Machine-learning estimates for materials that may not exist (not first-principles results):

ML-r²SCAN predicts that orthorhombic Lu2SCl4 (Pnna) has a hole-polaron mass m_pol of 4.0 m0.
ML-r2SCAN+rVV10 and r2SCAN gives triclinic AlGaZnTeSe3 (P1) a hole-polaron mass m_pol of 0.59 m0.
ML-r2SCAN+rVV10 and r2SCAN gives orthorhombic InBa3P3 (Pnma) a hole-polaron mass m_pol of 0.83 m0.
ML-r2SCAN+rVV10 and r2SCAN gives orthorhombic C6H9N3S3 (Pnma) a hole-polaron mass m_pol of 4.0 m0.
ML-r²SCAN predicts that monoclinic AlCa3As3 (C2/c) has a hole-polaron mass m_pol of 0.65 m0.
ML-r²SCAN gives rhombohedral TaAgN2 (R-3m) a hole-polaron mass m_pol of 0.41 m0.
ML-r²SCAN gives MnTi2SnO6 (Amm2) a hole-polaron mass m_pol of 3.08 m0.
ML-r²SCAN predicts that hexagonal RbSc3SiS7 (P63) has a hole-polaron mass m_pol of 2.68 m0.
ML-r²SCAN predicts that Sc2B3N5 (P21/c) has a hole-polaron mass m_pol of 1.56 m0.
ML-r²SCAN predicts that tetragonal Ag2La2O2TeSe (P4mm) has a hole-polaron mass m_pol of 0.92 m0.
ML-r2SCAN+rVV10 and r2SCAN predicts that rhombohedral AgYTeS (R-3m) has a hole-polaron mass m_pol of 0.96 m0.
ML-r2SCAN+rVV10 and r2SCAN predicts that orthorhombic Pt3Rb2Se4 (Fddd) has a hole-polaron mass m_pol of 1.62 m0.
ML-r2SCAN+rVV10 and r2SCAN gives orthorhombic In2BaTe2Se2 (Cccm) a hole-polaron mass m_pol of 0.90 m0.
ML-r²SCAN gives monoclinic Rb3Si6P17Rh2 (P21) a hole-polaron mass m_pol of 1.68 m0.
ML-r²SCAN predicts that cubic tin carbide (F-43m) has a hole-polaron mass m_pol of 0.65 m0.
ML-r²SCAN gives orthorhombic ZrAsO4F (P2221) a hole-polaron mass m_pol of 14.4 m0.